Output of a DFT surrogate for real and hypothetical materials:

According to ML-r²SCAN+U, triclinic MnTiGeO5 (space group #2) has an average electron effective mass of 2.35 m_e. According to ML-r²SCAN, Al$_2$ZrN$_3$ (space group No. 36) has a G-modulus of 92 GPa.